Estimates from a network trained on simulations for materials that may not exist (not first-principles results):

crystal & symmetry & case & method & surface energy γ [J/m^2] \\
\hline
Pb$_{3}$RuO$_{6}$(10$\bar{1}$0) surface & R$\bar{3}$ & - & ML-r²SCAN & 0.3 \\
Ta$_{6}$MoN$_{7}$(11$\bar{2}$0) surface & P$\bar{6}$2m & - & ML-r²SCAN & 2.9 \\
Rb$_{12}$Mg$_{2}$I$_{4}$Br$_{3}$Cl$_{3}$(001) surface & P2$_{1}$/c & - & ML-r²SCAN & 0.1 \\
MgBeAlPN4 & Pc & (010) surface & ML-r²SCAN & 1.7 \\
Mg3GaCo6Mo2 & P-3m1 & (12-31) surface & ML-r²SCAN & 2.1 \\
CaZr$_{8}$Ti$_{3}$O$_{4}$(010) surface & Cm & - & ML-r²SCAN & 1.7 \\
Ca3Mg8V(PO4)8 & P-3 & (02-21) surface & ML-r²SCAN & 0.9 \\
Ca$_{2}$CN(10$\bar{1}$7) surface & R$\bar{3}$m & - & ML-r²SCAN+rVV10 & 0.7 \\